Surrogate-model predictions

baddeleyite-type HfO2, pair made of substitutional Li on the Hf site and a vanadium interstitial defect; ML-predicted DFT-HSE06 (remark: shallow levels aren't counted); trap level Et − Ev (3+/2+) 0.05 eV
3C-SiC, Ge_Si-Sc_C complex; surrogate HSE06; binding energy (attraction positive) for Ge_Si(0) + Sc_C(0) → Ge_Si–Sc_C(0) 0.2 eV